amorphous Si51Zr32N17 oxide | ML-r²SCAN (remark: a learned potential made the glass) | static dielectric constant 8
In1 Na1 P2 Se6 [Fdd2], substitutional magnesium on the sodium site (Mg_{Na}) | ML-HSE06 (remark: further charges may be stable) | transition level above valence band (0/-1) 2.1 eV
cubic ZrO2 (111)/monoclinic As2Te3 (100) stack | ML-r2SCAN+rVV10 with HSE06 band edges | valence offset (film less substrate) -2.8 eV
Ca1 O3 [P-421m], oxygen vacancy (V_{O}) diffusion, ion charge: 2, path: the easiest | ML-r2SCAN on a learned potential's paths | migration barrier 0.9 eV
NbY/a-ZrO2 interface | ML-r²SCAN (remark: a learned potential made the glass) | unrelaxed work of separation 4.2 J/m²
Hf2Ni contact on N-terminated diamond (110) | ML-r2SCAN with HSE06 band edges (remark: this method failed a lab check) | electron barrier 2.7 eV
Al2 As1 Ba1 Ni1 S3 Te3 [P1] | ML-r²SCAN | estimated band gap 0.4 eV
Mn1 Pb3 Te6 Tl2 [C2/m] | ML-r2SCAN+rVV10 | formation energy -0.4 eV/atom